Neural-network predictions.

ML-r2SCAN run on DyCo2B2 (space group I4/mmm), neutral Dy vacancy, Dy-rich finished: unrelaxed formation energy = 4.9 eV
ML-r2SCAN run on Co6YGe6 (space group P6/mmm, no. 191), neutral vacant Ge site, Ge-rich regime finished: unrelaxed formation energy = 2.0 eV
ML-r2SCAN run on WO (space group Pm-3m), neutral W vacancy, W-rich finished: unrelaxed formation energy = 1.3 eV
ML-r2SCAN run on Ti3Mo (space group Fm-3m), neutral Mo vacancy, Mo-rich finished: unrelaxed formation energy = 2.2 eV
ML-r2SCAN run on Ga4BaO7 (space group Pnma, no. 62), neutral vacant O site, O-rich regime finished: unrelaxed formation energy = 4.8 eV
ML-r2SCAN run on Ni3Co2La (space group Pmma, no. 51), neutral vacant Ni site, Ni-rich regime finished: unrelaxed formation energy = 1.2 eV
ML-r2SCAN run on Sn2C (space group Pnnm, no. 58), neutral vacant C site, C-rich regime finished: unrelaxed formation energy = 2.7 eV
ML-r2SCAN run on CoTi (space group Pm-3m, no. 221), neutral vacant Co site, Co-rich regime finished: unrelaxed formation energy = 2.2 eV
ML-r2SCAN run on Sr3SnGe2 (space group Pnma), neutral Sr vacancy, Sr-rich finished: unrelaxed formation energy = 2.6 eV
ML-r2SCAN run on Ra2Bi2O5 (space group Pnma), neutral O vacancy, O-rich finished: unrelaxed formation energy = 3.5 eV
ML-r2SCAN run on Sn6In4Ba (space group I-42m, no. 121), neutral vacant Sn site, Sn-rich regime finished: unrelaxed formation energy = 0.7 eV
ML-r2SCAN run on Mg3C4 (space group P4/mnc, no. 128), neutral vacant Mg site, Mg-rich regime finished: unrelaxed formation energy = 3.7 eV
ML-r2SCAN run on Ga2SrAs2 (space group P2/m, no. 10), neutral vacant Sr site, Sr-rich regime finished: unrelaxed formation energy = 3.4 eV
ML-r2SCAN run on Ga3ZnTaU3Ge3 (space group Pm, no. 6), neutral vacant Ga site, Ga-rich regime finished: unrelaxed formation energy = 1.7 eV
ML-r2SCAN run on ZnIr9Fe2 (space group P4/mmm, no. 123), neutral vacant Fe site, Fe-rich regime finished: unrelaxed formation energy = 2.4 eV
ML-r2SCAN run on Cu2O3 (space group Fdd2), neutral O vacancy, O-rich finished: unrelaxed formation energy = 1.8 eV
ML-r2SCAN run on Sr3Cu4Sn13 (space group Pm-3n), neutral Sn vacancy, Sn-rich finished: unrelaxed formation energy = 0.7 eV
ML-r2SCAN run on Al2Ni5Fe (space group Pbam, no. 55), neutral vacant Fe site, Fe-rich regime finished: unrelaxed formation energy = 2.0 eV
ML-r2SCAN run on B4P3N (space group P-43m, no. 215), neutral vacant N site, N-rich regime finished: unrelaxed formation energy = 6 eV
ML-r2SCAN run on Sr2Ga7Si (space group P-4m2), neutral Sr vacancy, Sr-rich finished: unrelaxed formation energy = 2.8 eV
ML-r2SCAN run on Ca7SrPt2O12 (space group C2), neutral O vacancy, O-rich finished: unrelaxed formation energy = 4.2 eV
ML-r2SCAN run on Ca2WO5 (space group C2), neutral O vacancy, O-rich finished: unrelaxed formation energy = 6 eV
ML-r2SCAN run on Nb2(IO4)3 (space group C2/c), neutral I vacancy, I-rich finished: unrelaxed formation energy = 7 eV
ML-r2SCAN run on Hf5Ge2Si3O20 (space group I-4), neutral Si vacancy, Si-rich finished: unrelaxed formation energy = 16 eV
ML-r2SCAN run on Pt2Ag4Zn (space group I4/mmm), neutral Ag vacancy, Ag-rich finished: unrelaxed formation energy = 1.0 eV
ML-r2SCAN run on Zr5Sb3 (space group I4/mcm, no. 140), neutral vacant Zr site, Zr-rich regime finished: unrelaxed formation energy = 1.7 eV
ML-r2SCAN run on LiLaF4 (space group I41/a), neutral Li vacancy, Li-rich finished: unrelaxed formation energy = 8 eV
ML-r2SCAN run on Co3Ti2 (space group I4/mmm, no. 139), neutral vacant Co site, Co-rich regime finished: unrelaxed formation energy = 1.8 eV
ML-r2SCAN run on WRu3ZnAl2 (space group Im-3m, no. 229), neutral vacant Ru site, Ru-rich regime finished: unrelaxed formation energy = 2.5 eV
ML-r2SCAN run on In4Sc3Y (space group Pmma, no. 51), neutral vacant Sc site, Sc-rich regime finished: unrelaxed formation energy = 1.5 eV
ML-r2SCAN run on Pb2Ca2Sb2OF2 (space group I4/mmm, no. 139), neutral vacant O site, O-rich regime finished: unrelaxed formation energy = 5 eV
ML-r2SCAN run on LaB12 (space group Fm-3m), neutral La vacancy, La-rich finished: unrelaxed formation energy = 6 eV